Estimated by a model fitted to DFT

| Compound | Case | Method | Remark | (+/0) level relative to the valence band maximum [eV] |
|---|---|---|---|---|
| α-Al<sub>2</sub>O<sub>3</sub> | As-on-Al substitution next to Fe in an interstitial position (As<sub>Al</sub>–Fe<sub>i</sub>) | surrogate DFT-HSE06 | shallow levels aren't counted | 4.8 |